Estimates for ideal, clean interfaces

Calculations on a film of Pna21 beryllium silicon nitride (100) on Pnnm calcium chloride (110) with ML-estimated r2SCAN+rVV10 yield an ideal work of separation (W_sep) of 1.2 J m-2.
With ML-estimated r2SCAN+rVV10, we obtain for Fm-3m SrF2(111) on P-3m1 Pd3P2S8(0001) an ideal work of separation (W_sep) of 0.1 J m-2.
With ML-estimated r2SCAN+rVV10, we obtain for Pnma SrZrO3(001) on P42/nmc Zn3P2(100) an ideal work of separation (W_sep) of 1.2 J m-2.
Calculations on a film of Fd-3m silicon (111) on I-42m Ag2BaGeS4 (100) with ML-estimated r2SCAN+rVV10 yield an ideal work of separation (W_sep) of 1.5 J m-2.
Calculations on P63/mmc RhTe(10-10) on Pnnm RuP2(101) with ML-estimated r2SCAN+rVV10 (remark: this method failed a lab check: work of separation) yield an ideal work of separation (W_sep) of 1.5 J m-2.
Calculations on a film of Fm-3m Co2FeAl (110) on Fm-3m aluminum (100) with ML-estimated r2SCAN+rVV10 yield an ideal work of separation (W_sep) of 3.6 J m-2.
With ML-estimated r2SCAN+rVV10, we obtain for a film of Im-3m tungsten (100) on Pm-3m ruthenium aluminide (100) an ideal work of separation (W_sep) of 6.1 J m-2.
Calculations on Fm-3m NdTe(100) on I4/mmm In(101) with ML-estimated r2SCAN+rVV10 yield an ideal work of separation (W_sep) of 1 J m-2.
Calculations on Fm-3m PbS(111) on I41/amd GdVO4(100) with ML-estimated r2SCAN+rVV10 yield an ideal work of separation (W_sep) of 0.3 J m-2.
Calculations on platinum (111)/SrVO3 (110) with ML-estimated r2SCAN+rVV10 (remark: this method has passed no lab check, and failed one on pairs that react) yield a separation work of 1.3 J m-2.
Calculations on nickel monoaluminide (110)/ruthenium dioxide (110) with ML-estimated r2SCAN+rVV10 (remark: this method has passed no lab check, and failed one on pairs that react) yield a separation work of 2.8 J m-2.
With ML-estimated r2SCAN+rVV10, we obtain for a film of P63/mmc titanium (0001) on Pm-3m TbMg (111) an ideal work of separation (W_sep) of 2.6 J m-2.
With ML-estimated r2SCAN+rVV10, we obtain for a film of P4/nmm TaMoN (001) on Cmcm zirconium disilicide (021) an ideal work of separation (W_sep) of 1.6 J m-2.
Calculations on P4/nmm InBi(102) on P42/mnm CoF2(101) with ML-estimated r2SCAN+rVV10 (remark: this method failed a lab check: work of separation) yield an ideal work of separation (W_sep) of 0.5 J m-2.
Calculations on a film of I41md tantalum phosphide (001) on P-3m1 calcium iodide (0001) with ML-estimated r2SCAN+rVV10 (remark: this method failed a lab check: work of separation) yield an ideal work of separation (W_sep) of 0.5 J m-2.
With ML-estimated r2SCAN+rVV10, we obtain for a film of P63mc magnesium telluride (10-10) on P63mc cadmium sulfide (11-20) an ideal work of separation (W_sep) of 0.5 J m-2.
Calculations on a film of Pm-3m potassium auride oxide (110) on I4/mcm tribarium silicate (112) with ML-estimated r2SCAN+rVV10 yield an ideal work of separation (W_sep) of 1.2 J m-2.
With ML-estimated r2SCAN+rVV10, we obtain for a film of P-6m2 molybdenum phosphide (10-11) on P63/mmc lanthanum fluoride selenide (10-12) (remark: this method failed a lab check: work of separation) an ideal work of separation (W_sep) of 1.4 J m-2.
With ML-estimated r2SCAN+rVV10, we obtain for a film of Pm-3m lanthanum tristannide (111) on P63/mmc CaIn2P2 (0001) (remark: this method failed a lab check: work of separation) an ideal work of separation (W_sep) of 1.8 J m-2.
With ML-estimated r2SCAN+rVV10, we obtain for a film of Pm-3m thorium monotelluride (111) on Fm-3m cobalt disilicide (111) an ideal work of separation (W_sep) of 2.6 J m-2.
Calculations on a film of P-3m1 hafnium ditelluride (0001) on I4/mcm pentaniobium trisilicide (110) with ML-estimated r2SCAN+rVV10 yield an ideal work of separation (W_sep) of 1.7 J m-2.
With ML-estimated r2SCAN+rVV10, we obtain for a film of P-3m1 hafnium ditelluride (0001) on Cmcm hafnium pentatelluride (010) an ideal work of separation (W_sep) of 0.2 J m-2.
With ML-estimated r2SCAN+rVV10, we obtain for a film of Fm-3m Co2FeAl (110) on I-42d copper gallium diselenide (103) (remark: this method failed a lab check: work of separation) an ideal work of separation (W_sep) of 1.8 J m-2.
With ML-estimated r2SCAN+rVV10, we obtain for Pm-3m YbHg(100) on Pm-3n Mo3Ga(111) an ideal work of separation (W_sep) of 2.9 J m-2.
With ML-estimated r2SCAN+rVV10, we obtain for a film of P63/mmc Ti2AlN (0001) on I4/mmm VNi3 (001) an ideal work of separation (W_sep) of 5.8 J m-2.
With ML-estimated r2SCAN+rVV10, we obtain for Pnma Ni2Ge(100) on Fm-3m Al(111) an ideal work of separation (W_sep) of 2.9 J m-2.
With ML-estimated r2SCAN+rVV10, we obtain for a film of Im-3m sodium (111) on C2/m Gd3BiO3 (20-1) (remark: this method failed a lab check: work of separation) an ideal work of separation (W_sep) of 1.2 J m-2.
Calculations on CuAu(101) on Ga2O3(010) (β-gallia structure) with ML-estimated r2SCAN+rVV10 (remark: this method failed a lab check: a work of adhesion's change between two substrates) yield a separation work of 1.4 J m-2.
With ML-estimated r2SCAN+rVV10, we obtain for Fm-3m Co2FeSi(110) on R-3m NaInSe2(10-14) (remark: this method failed a lab check: work of separation) an ideal work of separation (W_sep) of 1.2 J m-2.
Calculations on a film of C2/m Ni3Sn4 (100) on Pnna GeAsSe (001) with ML-estimated r2SCAN+rVV10 (remark: this method failed a lab check: work of separation) yield an ideal work of separation (W_sep) of 1.1 J m-2.
Calculations on R-3m RbLaS2(10-14) on Fddd Sc2Te3(001) with ML-estimated r2SCAN+rVV10 yield an ideal work of separation (W_sep) of 0.5 J m-2.
With ML-estimated r2SCAN+rVV10, we obtain for a film of I-42d zinc silicon arsenide (101) on F-43m aluminum arsenide (110) an ideal work of separation (W_sep) of 0.9 J m-2.